Estimated by a model fitted to DFT

- wurtzite AlN, substitutional As on the N site and the Mo-on-Al substitution side by side: estimated HSE06 (remark: shallow levels aren't counted) +2/+1 level relative to the VBM 1.98 eV
- In2O3, -3 state of vacancy-mediated Ga_In (V_In partner), bixbyite: surrogate r2SCAN migration barrier 2.13 eV
- crystalline InGaZnO4, with Ga and Zn ordered in rows, Be on In's site next to Lu on In's site: ML-estimated HSE06 neutral-state association energy 0.21 eV
- α-Al2O3, one F atom in place of a host O atom adjacent to the Sr_Al substitutional defect: estimated HSE06 stabilization energy of the pair in F_O(+1) + Sr_Al(+1) → F_O–Sr_Al(+2) 0.41 eV
- wurtzite ZnO (space group P63mc), rhenium atom occupying a zinc site paired with a missing zinc atom: surrogate HSE06 defect-pair binding energy for Re_Zn(+3) + v_Zn(-1) → Re_Zn–v_Zn(+2) 2.01 eV
- polar orthorhombic HfO2 (space group Pca21), Sr on Hf's site next to interstitial F: surrogate HSE06 binding energy for Sr_Hf(0) + F_i(0) → Sr_Hf–F_i(0) 1.5 eV
- beta-Si3N4 (space group P63/m), Ga on Si's site next to interstitial vanadium (V, which isn't a vacancy): estimated HSE pairing energy (neutral pair from neutral constituents, isolated defects minus complex) 4.07 eV
- zinc-blende GaSb, Zr occupying one Ga site and As occupying one Sb site side by side: surrogate HSE06 binding energy evaluated at the conduction band's bottom 0.12 eV
- La2O3, Pd(i)^+2, hexagonal: ML-HSE06 hopping barrier for long-range diffusion 1.56 eV
- α-quartz SiO2 (space group P3221), Be substituting for Si next to Sn substituting for Si: surrogate HSE06 Fermi-level-dependent binding energy at mid-gap 0.3 eV
- zircon (ZrSiO4), Nb on Si's site next to interstitial K: ML-HSE06 (remark: shallow levels aren't counted) ε(0/-1) − E_V 6.09 eV
- HfZrO4 (space group Pc), F_O-Si_Hf pair, an ordered alloy: surrogate HSE06 charge-conserving binding energy for F_O(+1) + Si_Hf(0) → F_O–Si_Hf(+1) 0.54 eV
- InP, interstitial N atoms in charge state +2, zinc-blende: ML-HSE06 energy barrier for diffusion (excluding formation) 1.65 eV
- bulk 2H-MoS2, Ga replacing a S atom paired with interstitial F: surrogate HSE06 (remark: shallow levels aren't counted) ε(0/-1) above the valence band maximum 0.81 eV
- bulk hexagonal BN, Hf on the B sublattice and Cl at an interstitial site on neighbouring sites: ML-estimated HSE06 (remark: shallow levels aren't counted) transition level for +2/+1 relative to the VBM 2.04 eV
- zinc-blende BAs, substitutional K on the B sublattice paired with interstitial K: ML-HSE06 E_B (neutral) 1.95 eV
- 3C-SiC, Sb_Si-V_C pair: ML-predicted HSE06 binding energy of the pair in charge state +3 -0.05 eV
- monoclinic ZrO2, nearest-neighbor pair of phosphorus in place of one oxygen atom and germanium at a zirconium site: ML-HSE06 (remark: shallow levels aren't counted) E(-1/-3) − E_VBM 4.42 eV
- β-Ga2O3, Mn on Ga's site next to interstitial Fe: ML-predicted HSE06 energy released by the reaction Mn_Ga(+1) + Fe_i(+2) → Mn_Ga–Fe_i(+3) -0.67 eV
- wurtzite GaN, As on N's site next to Ni on Ga's site: surrogate HSE06 (remark: shallow levels aren't counted) transition level above valence band (+1/0) 0.9 eV
- rock-salt TaC, Mo_Ta-V_Ta pair: ML-predicted r2SCAN migration barrier 5.09 eV
- rock-salt MgO, Mg on O's site next to Ti on Mg's site: surrogate HSE06 binding energy (positive if they attract) (Mg_O(+2) + Ti_Mg(+1) → Mg_O–Ti_Mg(+3)) 0.03 eV
- C (space group Fd-3m), one P atom in place of a host C atom next to interstitial Co: ML-predicted HSE06 (remark: shallow levels aren't counted) +1/0 level, VBM-referenced 2.98 eV
- ZnTe (space group F-43m), nearest-neighbour pair of an empty Te lattice site and one Na atom in an interstitial position: surrogate HSE06 binding energy evaluated at the valence band's top -0.53 eV
- diamond cubic Si, single Cl interstitial paired with the Ag-on-Si substitution at nearest-neighbour distance: ML-HSE06 (remark: shallow levels aren't counted) 0/-1 ionization level above the VBM 0.9 eV
- Si2N2O (space group Cmc21), H_i interstitial beside interstitial copper: ML-predicted HSE06 equilibrium binding energy at the conduction band's bottom -0.23 eV
- TiC (space group Fm-3m), vacancy-mediated Be_C (V_C partner), rock-salt: surrogate r2SCAN hopping barrier for long-range diffusion 4.25 eV
- zinc-blende SiGe, nearest-neighbor pair of Sc in place of one Ge atom and Au substituting for Ge, an ordered alloy: estimated HSE06 binding energy of the 0 complex 0.56 eV
- TiO2 (space group P42/mnm), Mn in interstitial configuration, q = +2, rutile: ML-estimated r2SCAN migration barrier 1.14 eV
- cubic Sc2O3 (space group Ia-3), Te substituting for O in the first coordination shell of a single O vacancy: ML-estimated HSE06 association energy for Te_O(0) + v_O(+2) → Te_O–v_O(+2) 1.43 eV
- rhombohedral LaAlO3, Li atom occupying an Al site paired with substitutional N on the O sublattice: ML-predicted HSE06 binding energy of the complex formed via Li_Al(-2) + N_O(0) → Li_Al–N_O(-2) 0.12 eV
- zinc-blende ZnSe (space group F-43m), first-neighbour pair formed by substitutional Ni on the Zn site and one Zn atom in place of a host Se atom: estimated HSE06 (remark: shallow levels aren't counted) ε(+2/+1) − E_V 1.21 eV